# Surrogate-model predictions for materials that may not exist (not first-principles results)

formula  symmetry  theory  formation energy [eV per atom]
La₃BaSbTe₃  P4/mmm  ML-r2SCAN+rVV10  -1.81